Estimates, from a fitted model

For each compound: ML-estimated fundamental band gap [eV]; ML-estimated volume per atom [Å³]; ML-estimated highest Γ-point phonon frequency [cm-1]; ML-estimated Debye temperature [K]; ML-estimated formation enthalpy [eV per atom]
MnZrN2 is 1.49 11.38 590 540 -1.3
BiSCl0.95I0.05 is 1.86 25.7 310 163 -0.69
DyNaSe2 is 3.04 25.5 190 245 -1.9
CoH6N1.9C0.1Cl2 is 3.45 11.20 2900 325 -0.60
TlGaTe1.6S0.4 is 1.13 29.1 320 149 -0.47
In0.27Ga0.73P is 2.20 21.6 370 395 -0.48
KNb3(SO6)2 is 3.43 14.50 1100 358 -2.3
BrCl5 [C2/c] is 2.75 28.7 480 142 -0.14